Surrogate-model predictions

According to ML-predicted HSE06, the Cl_Si substitutional defect paired with a single Al atom replacing Si at nearest-neighbour distance in 4H-SiC has a binding energy (positive if they attract) (Al_Si(-1) + Cl_Si(+3) → Al_Si–Cl_Si(+2)) of 1.34 eV.

At the ML-HSE06 level, the nearest-neighbour configuration of In occupying one Hf site and substitutional Nb on the Hf site in monoclinic HfO2 shows a pair binding energy (In_Hf(-1) + Nb_Hf(+1) → In_Hf–Nb_Hf(0)) of 0.34 eV.

According to surrogate HSE06, a nearest-neighbor pair of a N_i interstitial and Ca replacing a W atom in bulk 2H-WS2 (remark: shallow levels aren't counted) has a (+1/0) level measured from the valence band maximum of 0.06 eV.

At the surrogate HSE06 level, the In_Al-Mg_Al pair in wurtzite AlN shows a binding energy when E_F lies at the valence band's top of 0 eV.

According to surrogate HSE06, Fe on Al's site next to Se on O's site in θ-Al2O3 has an energy gain upon Fe_Al(0) + Se_O(+2) → Fe_Al–Se_O(+2) of 0.84 eV.

At the estimated HSE06 level, a Si_O substitution paired with Sn replacing a Zr atom in monoclinic ZrO2 in P21/c (remark: shallow levels aren't counted) shows a transition level for +2/0 relative to the VBM of 3.08 eV.

According to estimated HSE06, the B_Zr substitutional defect paired with W on the Zr sublattice at nearest-neighbour distance in Hf0.5Zr0.5O2 in hafnia's polar orthorhombic form, with Hf and Zr in alternate (001) planes (remark: shallow levels aren't counted) has a thermodynamic 0/-1 level above the valence band of 3.84 eV.

At the surrogate HSE06 level, a nearest-neighbor pair of fluorine substituting for nitrogen and arsenic substituting for nitrogen in wurtzite GaN in P63mc (remark: shallow levels aren't counted) shows a transition level above valence band (+2/0) of 2.37 eV.

At the ML-estimated HSE06 level, the H_i-Li_i complex in alpha-quartz SiO2 in P3221 shows a pair binding energy (H_i(-1) + Li_i(+1) → H_i–Li_i(0)) of 1.91 eV.

According to estimated HSE06, one C atom in an interstitial position with an extra Cl atom between lattice sites as its nearest neighbour in silicon has a binding energy (positive if they attract) (between neutral defects) of 2.21 eV.

According to ML-estimated HSE06, the Mg_Ge-Ni_i pair in zinc-blende SiGe in F-43m (an ordered alloy) has a stabilization energy of the pair in Mg_Ge(-2) + Ni_i(+1) → Mg_Ge–Ni_i(-1) of 1.11 eV.

At the surrogate HSE06 level, the nearest-neighbour configuration of Fe at a site normally held by In and substitutional Hf on the In site in bixbyite In2O3 shows a binding energy of the neutral pair of 0.65 eV.